A fitted model's guesses for real and hypothetical materials (not calculations):

When interstitial Se in CuFeSe2 (space group I-42d) (in the growth that favours it most) is calculated with ML-r²SCAN with HSE06 band edges (remark: further charges may be stable), the defect formation energy E^f for a mid-gap Fermi level is 2.03 eV.

When Fe2NbO3(PO4) (space group Cm) is calculated with ML-HSE06, the high-frequency dielectric constant is 3.80.